Estimated by a model fitted to DFT

Calculations on Cd in place of one Hf atom next to a H atom at an interstitial site in hafnon, HfSiO4 with ML-predicted HSE06 yield a binding energy (attraction positive) for Cd_Hf(-1) + H_i(+1) → Cd_Hf–H_i(0) of 1.06 eV.